Estimates, from a fitted model

Each compound, then its ML-estimated shear modulus [GPa]
Ru2FeGa2, 85
Mo2CI, 41.8
Fe3Al2Si3S12, 29.3
WMg3O6, 83
C4Na2PtS8, 6.8
cubic Ba0.92Ni4Sb8Sn4 (Im-3, no. 204), 43.3
Hf0.98Ti0.02Ge1.97, 72
Ru2O3, 95